Rough figures, taken from calculations and perturbed at random

Crystal; Case; Theory; (0 0 1) in-plane migration barrier [eV]
wurtzite zinc monoxide; diffusion of Zn-site Si via Zn vacancies, q=0; approximate DFT (r2SCAN); 2.13